Estimated by a model fitted to DFT

ML-HSE06 predicts that a nearest-neighbor pair of substitutional Hf on the Si sublattice and substitutional Ca on the Si sublattice in α-quartz SiO2 has a binding energy of the complex formed via Ca_Si(+1) + Hf_Si(0) → Ca_Si–Hf_Si(+1) of 0.71 eV.
ML-predicted HSE06 predicts that Se on the O sublattice in the first coordination shell of a single Li interstitial in monoclinic ZrO2 has a binding energy at E_F = mid-gap of 0.21 eV.
ML-estimated HSE06 predicts that the Mo_Be substitutional defect adjacent to the Re_Be substitutional defect in wurtzite BeO (P63mc) has a fixed-charge binding energy (q = +5) of -3.57 eV.
ML-predicted HSE06 gives Sb on Si's site next to Sc on C's site in 4H-SiC a binding energy (positive if they attract) (Fermi level at the valence band's top) of -0.4 eV.
ML-r2SCAN gives Ni_i in charge state +1 in orthorhombic YF3 a kinetic barrier to long-range diffusion of 1.19 eV.
surrogate r2SCAN gives diffusing Mn interstitials [+4] in In2O3 (bixbyite) a rate-limiting migration barrier of 1.33 eV.
surrogate HSE06 predicts that the Au_Si-Zn_Si pair in diamond cubic Si (Fd-3m) (remark: shallow levels aren't counted) has a transition level above valence band (-1/-2) of 1.11 eV.
ML-predicted HSE06 predicts that the Na_i defect as a nearest neighbour of a vacancy on the Hf sublattice in HfO2 (Pca21) has a binding energy (positive if they attract) (v_Hf(-2) + Na_i(+1) → v_Hf–Na_i(-1)) of 2.37 eV.